{"compound": "β-AlGaO3/β-Al0.75In0.25GaO3 heterostructure on a (−201) β-AlGaO3 substrate", "method": "an ML model of a dielectric-dependent hybrid + SOC", "remark": "this method failed a lab check", "electron barrier from the first layer into the second [eV]": -0.4}